Estimated by a model fitted to DFT

We ran estimated r2SCAN+rVV10 on Fd-3m ScNi2(111) on R-3m RbPrSe2(10-11) (remark: this method failed a lab check: work of separation) and found that its work of separation (WoS) is 1.12 J/m^2.
We ran estimated r2SCAN+rVV10 on Ta$_2$C(10-10) on Se(10-10) (remark: this method failed a lab check: work of separation) and found that its work of separation (WoS) is 5.05 J/m^2.
When Pm-3m RuAl(100) on Fm-3m Pd(111) is calculated with estimated r2SCAN+rVV10, the work of separation (WoS) is 4.52 J/m^2.
When LuPd(100) on Ca$_2$Sn(100) is calculated with estimated r2SCAN+rVV10 (remark: this method failed a lab check: work of separation), the work of separation (WoS) is 1.62 J/m^2.
When Ba(110) on top of monazite-type LaPO$_4$(001) is calculated with estimated r2SCAN+rVV10 (remark: this method failed a lab check: a work of adhesion's change between two substrates), the interfacial cleavage energy is 0.84 J/m^2.
When hexagonal Co(10-10) on MgCu$_2$(100) is calculated with estimated r2SCAN+rVV10, the work of separation (WoS) is 2.97 J/m^2.
We ran estimated r2SCAN+rVV10 on Fm-3m PtIn2(110) on Pnma YScO3(001) (remark: this method failed a lab check: work of separation) and found that its work of separation (WoS) is 1.15 J/m^2.
When MnAs(10-10) on Al(100) is calculated with estimated r2SCAN+rVV10, the work of separation (WoS) is 1.55 J/m^2.
We ran estimated r2SCAN+rVV10 on Zr(0001) on WO2(100) (tugarinovite structure) (remark: this method has passed no lab check, and failed one on pairs that react) and found that its interfacial cleavage energy is 3.4 J/m^2.
We ran estimated r2SCAN+rVV10 on In(101) on ZrB$_{12}$(111) and found that its work of separation (WoS) is 1.98 J/m^2.
We ran estimated r2SCAN+rVV10 on Ni(001) on top of Mg-terminated aluminium diboride-type MgB$_2$(0001) (remark: this method has passed no lab check, and failed one on pairs that react) and found that its interfacial cleavage energy is 3.54 J/m^2.
When Ag(110) on MgI$_2$(01-11) is calculated with estimated r2SCAN+rVV10 (remark: this method failed a lab check: work of separation), the work of separation (WoS) is 0.51 J/m^2.
We ran estimated r2SCAN+rVV10 on tetragonal MoO$_2$(101) on BaBr$_2$(001) (remark: this method failed a lab check: work of separation) and found that its work of separation (WoS) is 0.83 J/m^2.
When Cu(111) on SiC(110) (zinc blende structure) is calculated with estimated r2SCAN+rVV10 (remark: this method failed its lab check), the interfacial cleavage energy is 2.83 J/m^2.
We ran estimated r2SCAN+rVV10 on NbGa$_3$(101) on W$_5$Si$_3$(100) and found that its work of separation (WoS) is 2.8 J/m^2.
We ran estimated r2SCAN+rVV10 on Pm-3m ScPt3(100) on Fm-3m CdF2(111) (remark: this method failed a lab check: work of separation) and found that its work of separation (WoS) is 1.4 J/m^2.
We ran estimated r2SCAN+rVV10 on Ni$_3$Si(100) on Nb$_4$N$_5$(001) and found that its work of separation (WoS) is 3.25 J/m^2.
When ZnTe(111)A on rhombohedral Al$_2$O$_3$(0001) is calculated with estimated r2SCAN+rVV10, the work of separation (WoS) is 0.51 J/m^2.
When HoHg(110) on Cr$_5$B$_3$(001) is calculated with estimated r2SCAN+rVV10, the work of separation (WoS) is 3.47 J/m^2.
When HfIr$_3$(100) on Zr$_3$Ge(100) is calculated with estimated r2SCAN+rVV10, the work of separation (WoS) is 5.43 J/m^2.
We ran estimated r2SCAN+rVV10 on WP$_2$(111) on LiZn(111) and found that its work of separation (WoS) is 1.77 J/m^2.
We ran estimated r2SCAN+rVV10 on P4/mcc NbTe4(100) on Pm-3m MgAg(110) and found that its work of separation (WoS) is 1.02 J/m^2.
We ran estimated r2SCAN+rVV10 on P6/mmm MgB2(10-11) on Pm-3m TiRe(111) and found that its work of separation (WoS) is 3.87 J/m^2.
We ran estimated r2SCAN+rVV10 on HoTl(100) on Sr$_2$ZnN$_2$(001) (remark: this method failed a lab check: work of separation) and found that its work of separation (WoS) is 2.22 J/m^2.
We ran estimated r2SCAN+rVV10 on NbIr(110) on Lu$_2$Si$_2$O$_7$(110) (remark: this method failed a lab check: work of separation) and found that its work of separation (WoS) is 1.84 J/m^2.
When Sn(101) on Pt$_2$Ge(10-10) is calculated with estimated r2SCAN+rVV10, the work of separation (WoS) is 2.33 J/m^2.
We ran estimated r2SCAN+rVV10 on Pm-3m NdZn(111) on F-43m BN(111)B (remark: this method failed a lab check: work of separation) and found that its work of separation (WoS) is 2.88 J/m^2.
We ran estimated r2SCAN+rVV10 on ZrH$_2$(101) on K(100) and found that its work of separation (WoS) is 0.46 J/m^2.
We ran estimated r2SCAN+rVV10 on NbAs(001) on Bi$_2$GeO$_5$(100) (remark: this method failed a lab check: work of separation) and found that its work of separation (WoS) is 3.43 J/m^2.
When Fm-3m YH2(111) on R-3m SrNiF6(10-10) is calculated with estimated r2SCAN+rVV10 (remark: this method failed a lab check: work of separation), the work of separation (WoS) is 5.58 J/m^2.
When Y$_2$C$_3$(110) on SrNbO$_3$(100) is calculated with estimated r2SCAN+rVV10, the work of separation (WoS) is 1.7 J/m^2.
When Cr$_3$C$_2$(101) on rhombohedral MoS$_2$(0001) is calculated with estimated r2SCAN+rVV10 (remark: this method failed a lab check: work of separation), the work of separation (WoS) is 1.12 J/m^2.